Machine-learning estimates, not calculations

P-3m1 Sc2C(0001) on Fd-3m LuRh2(111) by ML-r²SCAN+rVV10 => work of separation (WoS) 3.8 J m-2
P42/mnm CrO2(100) on Im-3m Mo(110) by ML-r²SCAN+rVV10 => work of separation (WoS) 2.9 J m-2
oP10-CrB4(101) grown on α-Pa(110) by ML-r²SCAN+rVV10 => work of separation (WoS) 4.2 J m-2
cubic NdB6(111) grown on hexagonal Pt2Ge(11-21) by ML-r²SCAN+rVV10 => work of separation (WoS) 2.3 J m-2
I-42m V3S(100) on Fm-3m HfN(100) by ML-r²SCAN+rVV10 => work of separation (WoS) 3.5 J m-2
I4/mcm CoSn2(100) on I4/mcm Hf2Ge(112) by ML-r²SCAN+rVV10 => work of separation (WoS) 2.9 J m-2
P6/mmm YSi2(11-20) on Pm-3m VIr3(110) by ML-r²SCAN+rVV10 => work of separation (WoS) 4 J m-2
orthorhombic YSi(010) grown on tetragonal Mn2Au(001) by ML-r²SCAN+rVV10 => work of separation (WoS) 2.3 J m-2
P21/m ZrTe3(10-1) on Pnma Ca2SiO4(100) by ML-r²SCAN+rVV10 (remark: this method failed a lab check: work of separation) => work of separation (WoS) 0.5 J m-2
TaN(10-11) [P-6m2] grown on fcc Pb(111) by ML-r²SCAN+rVV10 => work of separation (WoS) 2.4 J m-2
orthorhombic Pt3Ge2(100) grown on cubic CdF2(111) by ML-r²SCAN+rVV10 (remark: this method failed a lab check: work of separation) => work of separation (WoS) 0.7 J m-2
orthorhombic Pd3B(001) grown on hexagonal ZnO(11-20) by ML-r²SCAN+rVV10 (remark: this method failed a lab check: work of separation) => work of separation (WoS) 1.7 J m-2
hexagonal Zr5Al3C(0001) grown on trigonal GaPO4(0001) by ML-r²SCAN+rVV10 (remark: this method failed a lab check: work of separation) => work of separation (WoS) 3.5 J m-2
orthorhombic PbCl2(001) grown on trigonal TiS2(0001) by ML-r²SCAN+rVV10 => work of separation (WoS) 0.3 J m-2
tetragonal Pt3Ge(112) grown on rhombohedral Sb(0001) by ML-r²SCAN+rVV10 => work of separation (WoS) 1.6 J m-2
hexagonal Zr(10-10) grown on tetragonal TlSe(100) by ML-r²SCAN+rVV10 (remark: this method failed a lab check: work of separation) => work of separation (WoS) 2.8 J m-2
cubic HfW2(100) grown on AlB2-type ThNi2(10-11) by ML-r²SCAN+rVV10 => work of separation (WoS) 4.3 J m-2
cubic SrTiO3(110) grown on cubic InSb(110) by ML-r²SCAN+rVV10 => work of separation (WoS) 0.5 J m-2
γ′-Cu3Al(100) grown on B2 ErMg(111) by ML-r²SCAN+rVV10 => work of separation (WoS) 2.7 J m-2
anti-ThCr2Si2-type La2BiO2(103) grown on rock-salt HoS(100) by ML-r²SCAN+rVV10 => work of separation (WoS) 1.3 J m-2
hexagonal AlN(10-10) grown on tetragonal Na2HgO2(001) by ML-r²SCAN+rVV10 => work of separation (WoS) 1.1 J m-2
P63/mmc Ti2InN(10-10) on I4/m CsAgO(110) by ML-r²SCAN+rVV10 (remark: this method failed a lab check: work of separation) => work of separation (WoS) 0.9 J m-2
F-43m AlAs(110) on Pm-3m KMgF3(100) by ML-r²SCAN+rVV10 => work of separation (WoS) 0.5 J m-2
C15 LuIr2(100) grown on tetragonal NbP(001) by ML-r²SCAN+rVV10 => work of separation (WoS) 4.3 J m-2